ML-r2SCAN gives the Cu_Mg–Mg_Cu double antisite in Mg8Zn3Cu19Sn3 in #139 (charge: 0) an energy to exchange two nearby atoms of 0.2 eV. ML-r2SCAN gives the Li_Ta–Ta_Li double antisite in Li2TaF6 in #162 (charge: 0) an energy to exchange two nearby atoms of 3.6 eV. ML-r2SCAN predicts that the Fe_Mo–Mo_Fe double antisite in Mo6Fe6N in #227 (charge: 0) has an energy to exchange two nearby atoms of 0.7 eV. ML-r2SCAN gives the Hf_Pd–Pd_Hf double antisite in Hf3Pd4As4 in #6 (charge: 0) an energy to exchange two nearby atoms of 2.2 eV.